Machine-learning estimates, not calculations

According to ML-HSE06, the Cu$_{Sc}$–Cl$_{i}$ complex in cubic O$_{3}$Sc$_{2}$ has a binding energy (positive if they attract) (Fermi level at mid-gap) of 1.55 eV.